ML estimates for materials that may not exist.

ML-r²SCAN predicts that CrNdGeO5 [Pbam, no. 55] has an effective mass of a hole (m*_h) of 7.9 m_0.
ML-r²SCAN gives IrRu11Pb20O48 [Pm, no. 6] an effective mass of a hole (m*_h) of 3.11 m_0.
ML-r²SCAN gives W2Pb3O9 [R-3m, no. 166] an effective mass of a hole (m*_h) of 1.58 m_0.
ML-r²SCAN predicts that Ag7O2I2Br [I4/mmm, no. 139] has an effective mass of a hole (m*_h) of 0.81 m_0.